These calculated values have been blurred a little, so none is exact

[approximate r²SCAN] tetragonal SnO, Cl_i migration, 1- charge state: migration barrier (within the (0 0 1) plane) = 0.17 eV
[approximate r²SCAN] TiO2 in P42/mnm, H migration by the interstitial mechanism, rutile, charge +1 (remark: The test that the top is a first-order saddle didn't settle): migration barrier (along [0 0 1]) = 0.59 eV
[approximate r²SCAN] bixbyite Sc2O3, migration of the Ti_Sc–v_Sc pair, 2- charge state: migration barrier (in all three dimensions) = 2.96 eV
[approximate HSE06] 3C-SiC, Mn_i migration, 2+ charge state, unpaired electrons: 5: migration barrier (in all three dimensions) = 2.62 eV
[approximate r²SCAN] zinc-blende BAs, C_i migration, 2- charge state: migration barrier (at least along [0 0 1]) = 1.01 eV
[approximate r²SCAN] rutile SnO2, C_i migration, 4+ charge state: migration barrier (along [0 0 1]) = 1.33 eV
[approximate r²SCAN] diamond-cubic C, Ag_i migration, neutral charge state, unpaired electrons: 3 (remark: If the spin changes on the way, to 1 unpaired electrons, the barrier in r2SCAN could be as low as 4.51 eV; If the spin changes on the way, to 1 unpaired electrons, the barrier in HSE06 could be as low as 4.36 eV): migration barrier (in all three dimensions) = 5.62 eV
[approximate r²SCAN] rhombohedral LaAlO3, Sn_i migration, 4+ charge state (remark: In r2SCAN a form with the displaced host atom further from the guest, or the host further rearranged, lies up to 0.5 eV below the lowest compact form): migration barrier (in all three dimensions) = 2.72 eV
[approximate HSE06] zinc-blende AlAs, migration of the Te_As–v_As pair, neutral charge state: migration barrier (in all three dimensions) = 2.52 eV
[approximate r²SCAN] zinc-blende ZnTe, Hf_i migration, 2+ charge state: migration barrier (in all three dimensions) = 1.01 eV
[approximate r²SCAN] bcc Ta, migration of the W_Ta–v_Ta pair: migration barrier (in all three dimensions) = 1.69 eV
[approximate HSE06] monoclinic ZrO2, migration of the N_O–v_O pair, 1- charge state: migration barrier (along [0 1 0]) = 2.6 eV
[approximate r²SCAN] α-quartz SiO2, H_i migration, 1- charge state: migration barrier (along [0 0 1]) = 0.25 eV
[approximate r²SCAN] HfO2 in P21/c, La migration by the interstitial mechanism, monoclinic, charge +3 (remark: In r2SCAN a form with the displaced host atom further from the guest, or the host further rearranged, lies up to 0.1 eV below the lowest compact form): migration barrier (along [1 1 0]) = 1.74 eV
[approximate HSE06] Y2O3 in Ia-3, Mn migration by the interstitial mechanism, bixbyite, charge +3, unpaired electrons: 4 (remark: r2SCAN's barrier changed by -0.33 eV from the smaller supercell to the larger, so it may not be converged in the cell's size): migration barrier (in all three dimensions) = 1.49 eV
[approximate HSE06] In2O3 in Ia-3, La migration by the vacancy mechanism, bixbyite, on In's site, paired with a vacancy of In, charge -3: migration barrier (in all three dimensions) = 1.78 eV
[approximate r²SCAN] rock-salt TiN, migration of the F_N–v_N pair: migration barrier (in all three dimensions) = 2.52 eV
[approximate r²SCAN] C54 TiSi2, N_i migration: migration barrier (along [0 1 1]) = 0.77 eV
[approximate HSE06] zinc-blende ZnSe, Hf_i migration, 4+ charge state (remark: In r2SCAN a form with the displaced host atom further from the guest, or the host further rearranged, lies up to 0.1 eV below the lowest compact form): migration barrier (in all three dimensions) = 0.39 eV
[approximate r²SCAN] diamond-cubic Si, He_i migration, neutral charge state: migration barrier (in all three dimensions) = 0.04 eV
[approximate r²SCAN] Pt in Fm-3m, B migration by the interstitial mechanism, fcc: migration barrier (in all three dimensions) = 1.32 eV
[approximate r²SCAN] ordered zinc-blende In0.5Ga0.5As, Hf_i migration, 2+ charge state: migration barrier (within the (0 0 1) plane) = 0.66 eV
[approximate HSE06] θ-Al2O3, Br_i migration, 1- charge state (remark: In r2SCAN a form with the displaced host atom further from the guest, or the host further rearranged, lies up to 0.5 eV below the lowest compact form): migration barrier (along [0 1 0]) = 1.07 eV
[approximate HSE06] β-Ga2O3, Sn_i migration, 4+ charge state (remark: r2SCAN's barrier changed by +0.36 eV from the smaller supercell to the larger, so it may not be converged in the cell's size; In r2SCAN a form with the displaced host atom further from the guest, or the host further rearranged, lies up to 0.5 eV below the lowest compact form): migration barrier (along [0 0 1]) = 1.05 eV